Calculated results with some random noise added

| compound | space group | case | theory | remark | result |
|---|---|---|---|---|---|
| monoclinic HfO2 | - | scandium at a hafnium site paired with strontium in place of one hafnium atom | approximate HSE06 | the host may rearrange around Sc_Hf–Sr_Hf(0); the host may rearrange around Sc_Hf–Sr_Hf(-1) | energy of the 0/-1 transition above the valence band top 0.75 eV |
| alpha-Al2O3 | R-3c | Y at a site normally held by Al and substitutional Cl on the O site side by side | approximate HSE06 | - | transition level above valence band (+2/+1) 0.59 eV |